Ca2NiAl3 (P63/mmc)
functional: ML-r2SCAN meta-GGA
elastic constant (C12): 35 GPa

MnIrSb6 (C2/m)
functional: ML-r²SCAN+rVV10
elastic constant (C12): 37 GPa